Estimated by a model fitted to DFT

We ran ML-estimated r²SCAN+rVV10 on the Tm(10-10) (P63/mmc)/Pd5B2(201) (C2/c) interface and found that its interface separation energy is 3.81 J m⁻². We ran ML-estimated r²SCAN+rVV10 on the TaSi2(10-11) (P6422)/Y3TaO7(010) (C2221) interface (remark: this method failed a lab check: work of separation) and found that its interface separation energy is 1.42 J m⁻². When the CuInS2(110) (I-42d)/KLaO2(10-14) (R-3m) interface is calculated with ML-estimated r²SCAN+rVV10, the interface separation energy is 0.75 J m⁻². When the LaCd(111) (Pm-3m)/LaRu2(111) (Fd-3m) interface is calculated with ML-estimated r²SCAN+rVV10, the interface separation energy is 2.98 J m⁻².